Machine-learning estimates, not calculations

When a Si atom occupying a C site beside an I atom occupying a Si site in 4H-SiC is calculated with ML-HSE06 (remark: shallow levels aren't counted), the ε(+2/+1) − E_V is 1.22 eV. When the Fe_Hf-N_i pair in baddeleyite-type HfO2 is calculated with ML-estimated HSE06 (remark: shallow levels aren't counted), the position of the -3/-5 level above the VBM is 4.24 eV. We ran surrogate HSE06 on Li on Ga's site next to interstitial Ni in β-Ga2O3 (remark: shallow levels aren't counted) and found that its charge transition level (+1/0) below the conduction band minimum is 3.24 eV. When substitutional C on the O site with a single Re atom replacing Sn as its nearest neighbour in romarchite (SnO) is calculated with ML-HSE06, the binding energy associated with C_O(0) + Re_Sn(+2) → C_O–Re_Sn(+2) is 0.68 eV. When Ba on Mo's site next to interstitial Co in 2H-MoS2 is calculated with estimated HSE06 (remark: shallow levels aren't counted), the +1/0 level, VBM-referenced is 0.11 eV. We ran estimated HSE06 on substitutional Nb on the Zr sublattice beside an In atom occupying a Zr site in m-ZrO2 (remark: shallow levels aren't counted) and found that its ε(0/-1) referenced to the valence band edge is 4.02 eV. When an extra H atom between lattice sites immediately neighbouring one K atom in an interstitial position in α-quartz SiO2 [P3221] is calculated with ML-predicted HSE06, the binding energy when E_F lies at the conduction band's bottom is -0.38 eV. We ran ML-HSE06 on Ni on Al's site next to interstitial Li in sapphire (Al2O3) and found that its reaction energy gain for Ni_Al(-1) + Li_i(+1) → Ni_Al–Li_i(0) is 0.8 eV.